Estimated by a model fitted to DFT

At the ML-predicted DFT-HSE06 level, vacancy-mediated Ti diffusion on the Y sublattice in YOF [R$\bar{3}$m] (rhombohedral, doubly negative) shows a migration barrier of 3.06 eV. According to ML-estimated DFT-HSE06, interstitial O complexed with Lu substituting for Hf (O$_{i}$–Lu$_{Hf}$) in m-HfO$_{2}$ has a binding energy E$_{b}$ (positive = bound) for Lu$_{Hf}$′ + O$_{i}^{•}$ ⇌ (Lu$_{Hf}$-O$_{i}$)$^{×}$ of 0.61 eV. At the estimated DFT-r2SCAN level, Cr migration by the interstitial mechanism in Si [Fd-3m] (diamond-cubic, charge -1) shows a migration barrier of 0.76 eV. According to ML-estimated DFT-HSE06, the H interstitial complexed with Cl substituting for As (H$_{i}$–Cl$_{As}$) in c-BAs has a binding energy E$_{b}$ (positive = bound) for neutral pair from neutral constituents of 2.02 eV. At the surrogate DFT-HSE06 level, Zr substituting for Ga complexed with As substituting for N (Zr$_{Ga}$–As$_{N}$) in GaN shows a binding energy E$_{b}$ (positive = bound) for As$_{N}^{×}$ + Zr$_{Ga}^{•}$ ⇌ (As$_{N}$-Zr$_{Ga}$)$^{•}$ of -0.14 eV. According to ML-DFT-HSE06, Mg substituting for Si complexed with Ag substituting for Si (Mg$_{Si}$–Ag$_{Si}$) in 4H-SiC (remark: shallow levels aren't counted) has a (0/1-) charge transition level above the VBM of 0.73 eV. At the ML-predicted DFT-r2SCAN level, As migration by the vacancy mechanism in C [Fd-3m] (diamond-cubic, on C's site, paired with a vacancy of C, charge +1) shows a migration barrier of 8.66 eV. According to estimated DFT-HSE06, Cl on O's site next to S on O's site in Cu2O [Pn-3m] has a binding energy E$_{b}$ (positive = bound) for Cl$_{O}$′ + S$_{O}^{×}$ ⇌ (Cl$_{O}$-S$_{O}$)′ of -0.07 eV.